formula	symmetry	system	theory	remark	result
Pm-3m BaMoO3(111)/Cmc2_1 Mg2PN3(100) stack	-	-	ML-r2SCAN+rVV10	this method failed a lab check	ideal work of separation 1.9 J/m²
Pd7SbTe2	I4/mmm	-	ML-r2SCAN	-	heat of formation -0.3 eV/atom
Ba4Ga2Se2S5	Pmma	Ba and Ga on each other's sites, charge: 0	ML-r2SCAN+rVV10	-	antisite pair formation energy (nearby sites) 4.1 eV
junction between β-Al0.25In0.25Ga1.5O3 and β-Ga1.5Al0.5O3 grown on β-Ga2O3(001)	-	-	an ML model of a dielectric-dependent hybrid + spin-orbit coupling	this method failed a lab check	band offset VBM(β-Al0.25In0.25Ga1.5O3) − VBM(β-Al0.5Ga1.5O3) 0.0 eV
NiPt2	Fm-3m	-	ML-HSE06	-	estimated band-gap energy 0.0 eV
Sr2PoF2	I4/mmm	-	ML-HSE06	-	estimated band-gap energy 2.6 eV
Si2OP2	Cmc2_1	-	ML-r2SCAN+rVV10	without LO-TO splitting	highest-frequency Γ mode without LO–TO splitting 827 1/cm
(001)-oriented calcium zinc oxysulfide surface	Pnma	-	ML-r2SCAN	-	valence band maximum below the vacuum level 5.5 eV
amorphous Te-W-O (cation ratio Te:W = 74:26)	-	-	ML-r2SCAN+rVV10	a learned potential made the glass	gravimetric density 5.9 g/cm3
Ag7Sn2	P-3	(0001) surface	ML-BEEF-vdW, on RPBE's structures	-	CO adsorption energy (BEEF-vdW) -0.1 eV
junction between β-Ga2O3 and β-Ga0.75Al1.25O3 grown on β-Sm2O3(010)	-	-	an ML model of a dielectric-dependent hybrid + spin-orbit coupling	this method failed a lab check	band offset CBM(β-Al1.25Ga0.75O3) − CBM(β-Ga2O3) 1.3 eV
RbLuGeTeO7	Ima2	-	ML-r2SCAN	-	conduction-band effective mass 0.4 m_e